Estimates for ideal, clean interfaces

Al3Sc(111)/Nb2C(01−12) interface
functional: estimated r²SCAN+rVV10
remark: this method has passed no lab check, and failed one on pairs that react
work of separation: 2.95 J/m²

P-6m2 MoC(10-10) on R3m InSe(0001)
functional: estimated r²SCAN+rVV10
remark: this method failed a lab check: work of separation
work of separation: 0.31 J/m²

P63/mmc SrCuAs(10-10) on R-3m TlBiS2(10-14)
functional: estimated r²SCAN+rVV10
work of separation: 1.09 J/m²

Co(0001)/MoO2(010) interface
functional: estimated r²SCAN+rVV10
remark: this method has passed no lab check, and failed one on pairs that react
work of separation: 2 J/m²

Au(100) on Ta2B(001)
functional: estimated r²SCAN+rVV10
work of separation: 4.43 J/m²

P42/mmc PtS(001) on Fm-3m PbTe(100)
functional: estimated r²SCAN+rVV10
work of separation: 0.37 J/m²

Cs(110) on Ta2Ni(211)
functional: estimated r²SCAN+rVV10
work of separation: 0.92 J/m²

Ta5B6(111) on SnF4(001)
functional: estimated r²SCAN+rVV10
remark: this method failed a lab check: work of separation
work of separation: 1.85 J/m²